Rough figures, taken from calculations and perturbed at random.

We consider a Ti₃Ir contact on GaP(100) (remark: this method failed its lab check), for which the approximate r2SCAN with HSE06 band edges Schottky barrier to the conduction band is 1.31 eV.
Within approximate r2SCAN+rVV10 with HSE06 band edges, the Schottky barrier to the conduction band for P4/mmm PdHg(110) on a R3̄m NaInSe₂(101̄4) substrate (remark: this method failed a lab check: a barrier's change between two metals on one substrate) comes to about 0.08 eV.
The approximate r2SCAN with HSE06 band edges number for the Schottky barrier to the conduction band of a Zr₂Si contact on Si(100), with segregated Te (remark: this method failed its lab check) is 0.5 eV.
Based on approximate r2SCAN+rVV10 with HSE06 band edges, the Schottky barrier to the conduction band for the Mo(110)–ZrO₂(001) (tetragonal zirconia structure) interface is estimated at about 1.09 eV.
Q: What is the approximate r2SCAN+rVV10 with HSE06 band edges Schottky barrier to the conduction band for P4₂/mnm TaO₂(110) on a P4₂/mnm TiO₂(100) substrate (remark: this method failed a lab check: a barrier's change between two metals on one substrate)? A: 0.65 eV.
We consider the Sb(0001)–GeO₂(101) (rutile structure) interface, for which the approximate r2SCAN+rVV10 with HSE06 band edges Schottky barrier to the conduction band is about 0.93 eV.
